# Predictions of a model fitted to DFT for materials that may not exist (not calculations)

[ML-r2SCAN] orthorhombic Ta2Nb4N5 (Ibam, No. 72): predicted band gap = 0.00 eV
[ML-r2SCAN] crystalline Hf3TiN4/amorphous HfSiO4 gate stack, interfacial oxygen 7 nm⁻² (remark: a learned potential made the glass): unrelaxed work of separation = 3.74 J/m²